Formula & Space group & Case & Method & Remark & Result \\
\hline
hexagonal NbN(10-11) on cubic BaS(100), coincidence cell 2 & - & - & ML-r2SCAN+rVV10 & this method failed a lab check & work of separation per unit area 1.35 J/m² \\
SrTiO$_3$/Na$_{0.5}$Ag$_{0.5}$SbO$_3$ heterojunction grown on SrZrO$_3$(001) & - & - & an ML model of a dielectric-dependent hybrid + SOC & this method failed a lab check & CBO (second layer relative to the first layer) -1.59 eV \\
Ag$_3$BMn$_3$S$_5$Te & C2 & S monovacancy (V$_{S}$), Δμ at the growth limit of lowest defect ΔH$_f$ & ML-r2SCAN with HSE06 band edges & further charges may be stable & defect formation energy E^f for a mid-gap Fermi level 1.76 eV \\
TaAuAl & P4/nmm & - & ML-r²SCAN & - & plasma energy ħω_p 4.62 eV \\
P$_3$Rh$_2$V$_3$ & Cmcm & - & ML-r²SCAN & - & predicted electronic band gap 0.00 eV \\
InMoO4F & C2/m & (111) surface & ML-r²SCAN & - & surface energy per unit area 0.45 J/m² \\
a-HfO$_2$ with a crystalline W$_3$NbC$_4$ metal gate & - & - & ML-r²SCAN & a learned potential made the glass & work of adhesion W$_{ad}$ for rigid separation 1.63 J/m² \\
Mg2SbSe3F & Cc & - & ML-r2SCAN+rVV10 & without LO-TO splitting & ω$_{max}$(Γ) 378 cm-1 \\
Hf$_2$O$_6$Si & Ibam & neutral O monovacancy (V$_{O}$), O-rich & ML-HSE06 & - & defect formation enthalpy ΔH$_f$ 5.75 eV \\
amorphous As10Ga3Ge6Se66S15 & - & - & ML-r2SCAN+D3 & a learned potential made the glass & ΔE$_{form}$ -0.04 eV atom⁻¹ \\
ZrOs/diamond(110) interface & - & - & ML-r2SCAN with HSE06 band edges & this method failed a lab check & Schottky barrier height for electrons 4.36 eV \\
AgPd$_2$PtZn$_4$ & C2/m & - & ML-r²SCAN & - & ΔH$_f$ -0.42 eV atom⁻¹ \\